A machine-learned model estimated all of the following values to approximate the stated functional; they are not calculations or measurements. Some random noise has been added.

For reference, the ML-estimated HSE06 pairwise binding energy for C at a site normally held by Ge in the first coordination shell of interstitial Cr in germanium (remark: all defects neutral) is 1.7 eV.
ML-estimated r2SCAN+rVV10 predicts the work of separation (relaxed separated slabs minus the joined interface, per unit area, with the impurity on its preferred side) for the Co(0001)-on-spinel-type MgGa2O4(001) interface carrying 1/2 ML of Ti (remark: this method failed a lab check: a work of adhesion's change between two substrates) to be 2.4 J/m².
In ML-estimated HSE06, the interstitial-to-cluster binding energy associated with germanium containing an extra Zr atom between lattice sites attached to the vacancy-centred Bi4V cluster (remark: all defects neutral) is 0.7 eV.
In this work, the work of separation after relaxation for rock salt-type VC(001) coated with In(101), with 7.0 atoms/nm² of H at the boundary (remark: this method has passed no lab check, and failed one on pairs that react) at the ML-estimated r2SCAN+rVV10 level is 0.68 J/m².
Our ML-estimated r2SCAN estimate of the segregation energy per atom (most stable interface position minus a position inside the semiconductor) for the Sb_Si substitutional defect at the boundary between Si(001) and a film of Co (remark: an idealized interface) is -1.02 eV.
Density functional theory with ML-estimated HSE06 puts the pair binding energy (neutral charge states, negative if unbound) for Cl at a site normally held by Si as a nearest neighbour of the Ca-on-Si substitution in Si at 3.71 eV.
For the NiAl(110)/Sc2O3(110) (bixbyite structure) interface after the addition of F at a coverage of 0.67 ML (remark: this method failed a lab check: a work of adhesion's change between two substrates), the ML-estimated r2SCAN+rVV10 work of adhesion (energy per area to part the interface into relaxed surfaces, leaving the impurity where the energy is lower) is about 1.63 J/m².
Estimated pair binding strength (energy by which the neutral pair lies below its separate neutral constituents) for the Bi-on-Sn substitution with the Pd-on-Sn substitution as its nearest neighbour in SnO (P4/nmm) (ML-estimated HSE06): 1.24 eV.
ML-estimated HSE06 binding energy (separated minus paired, all defects neutral) for SiGe (F-43m) with the C_i defect sitting right next to the Cu-on-Ge substitution: about 1.8 eV.
The table lists the ML-estimated r2SCAN separation energy per unit area (after relaxation, impurity kept on the side that minimizes the energy) for the W(110)-on-LaOBr(001) (matlockite structure) interface carrying 5.8e14 atoms/cm² of B (remark: not checked against measurements) as 0.0 J/m².
Checked the ML-estimated HSE06 pairwise binding energy for silicon containing Be occupying one Si site and the Ge_Si substitutional defect as nearest neighbours (remark: all defects neutral) and got about 0.6 eV.
The ML-estimated r2SCAN+rVV10 number for the relaxed adhesion energy (work per area to split the interface, minimized over which surface keeps the impurity) of an interface holding B at 0.92 monolayer coverage between Au(111) and YVO4(100) (zircon structure) (remark: this method failed a lab check: a work of adhesion's change between two substrates) is about 0.86 J/m².
The entry for an interstitial Al atom in the first coordination shell of La substituting for Si in SiGe (F-43m) records the ML-estimated HSE06 pairing energy (isolated neutral defects minus neutral pair, positive if bound) as about 2.3 eV.
ML-estimated r2SCAN | the Pd(001)/Li3PO4(010) (lithiophosphate structure) junction incorporating 10.3 atoms of H per square nanometre (remark: not checked against measurements) | relaxed work of adhesion | about 0.34 J/m2
This section concerns substitutional Mg on the Ge site placed at the Hf5Ge3-on-Ge(111) interface (remark: an idealized interface), whose segregation energy in ML-estimated r2SCAN is -1.13 eV.
Within the ML-estimated r2SCAN approximation, the segregation energy (best interface site versus semiconductor bulk, negative values favour pile-up) for an interface between YGe and Ge(001) containing Hf at an interstitial site (remark: an idealized interface) takes the value -2.1 eV.
